# Values estimated by a neural network for possibly hypothetical materials (not calculations)

## In8Fe3CoPd12Se24 (Amm2)
ML-r²SCAN results
P(EF): 6 %

## Nb2Ni3Ag4 (C2/m)
ML-r²SCAN results
P(EF): 8 %

## ZrTi2NiSb3Pt2 (Pm)
ML-r²SCAN results
P(EF): 12 %

## Al6NiBi2 (P-62m)
ML-r²SCAN results
P(EF): 2 %